Within ML-r²SCAN, orthorhombic Au$_{2}$Ba$_{3}$Sn$_{7}$ (space group Cmmm) is found to have an optical reflectivity R at 550 nm of 57.4 %.
Within ML-r²SCAN, orthorhombic Au$_{4}$Ca$_{7}$Sc$_{3}$ (space group Cmmm) is found to have an optical reflectivity R at 550 nm of 60.6 %.
Within ML-r²SCAN, MoCrNi6 (space group P4/mmm) is found to have an optical reflectivity R at 550 nm of 66.7 %.
cubic Ag$_{3}$Cr$_{4}$O$_{12}$Sr (space group Im$\bar{3}$) was studied in ML-r2SCAN+U, where its optical reflectivity R at 550 nm equals 22.5 %.
Within ML-r²SCAN, orthorhombic In$_{7}$La (space group Immm) is found to have an optical reflectivity R at 550 nm of 77.8 %.
hexagonal Si$_{11}$Sn (space group P6/mmm) was studied in ML-r²SCAN, where its optical reflectivity R at 550 nm equals 45.7 %.
Within ML-r²SCAN, cubic CIn$_{2}$OTa$_{6}$ (space group Fm$\bar{3}$m) is found to have an optical reflectivity R at 550 nm of 51.9 %.
Ni3PdIn2 (space group Cmmm) was studied in ML-r²SCAN, where its optical reflectivity R at 550 nm equals 53.1 %.
Within ML-r²SCAN, monoclinic Cu$_{4}$Pd$_{5}$Ti$_{2}$ (space group C2/m) is found to have an optical reflectivity R at 550 nm of 57.3 %.
monoclinic CrMnSe$_{4}$ (space group C2/m) was studied in ML-r²SCAN, where its optical reflectivity R at 550 nm equals 39.1 %.
Within ML-r²SCAN, rhombohedral Ca$_{10}$Ga$_{5}$Ge$_{9}$Mg$_{6}$Ni$_{10}$ (space group R3) is found to have an optical reflectivity R at 550 nm of 48.1 %.
Within ML-r²SCAN, rhombohedral Al$_{2}$LaMgNi$_{4}$ (space group R$\bar{3}$m) is found to have an optical reflectivity R at 550 nm of 59.4 %.
tetragonal AlGaRb$_{14}$ (space group P4/mmm) was studied in ML-r²SCAN, where its optical reflectivity R at 550 nm equals 63.1 %.
Within ML-r²SCAN, Sc5Pt4Hg (space group I-4m2) is found to have an optical reflectivity R at 550 nm of 42.6 %.
tetragonal AlBa$_{4}$Ga (space group P4/mmm) was studied in ML-r²SCAN, where its optical reflectivity R at 550 nm equals 49.2 %.
monoclinic AgBi$_{4}$Rh (space group C2/c) was studied in ML-r2SCAN+rVV10, where its optical reflectivity R at 550 nm equals 57.3 %.
trigonal Ca$_{3}$In$_{5}$SrZn$_{2}$ (space group P$\bar{3}$m1) was studied in ML-r²SCAN, where its optical reflectivity R at 550 nm equals 64.3 %.
rhombohedral AuBiSc (space group R$\bar{3}$m) was studied in ML-r2SCAN+rVV10, where its optical reflectivity R at 550 nm equals 50.1 %.
YNbMoAl (space group F-43m) was studied in ML-r²SCAN, where its optical reflectivity R at 550 nm equals 52.9 %.
LaMgCo2Ge2 (space group Pm) was studied in ML-r²SCAN, where its optical reflectivity R at 550 nm equals 45.4 %.
Within ML-r²SCAN, hexagonal Ca$_{5}$OSn$_{3}$ (space group P6$_{3}$/mcm) is found to have an optical reflectivity R at 550 nm of 46.1 %.
Within ML-r²SCAN, cubic Ba$_{2}$Pb$_{9}$Sr$_{3}$Tl$_{6}$ (space group Pm$\bar{3}$m) is found to have an optical reflectivity R at 550 nm of 72.4 %.
Within ML-r2SCAN+rVV10, ScNbGe2 (space group Pmn21) is found to have an optical reflectivity R at 550 nm of 47.9 %.
Tc2FeSi (space group Pmn21) was studied in ML-r²SCAN, where its optical reflectivity R at 550 nm equals 59.4 %.